Surrogate-model predictions

We ran estimated r2SCAN+rVV10 on NbIr(110) grown on BiOBr(001) (remark: this method failed a lab check: work of separation) and found that its work per unit area to separate the interface into two free surfaces is 0.8 J/m^2.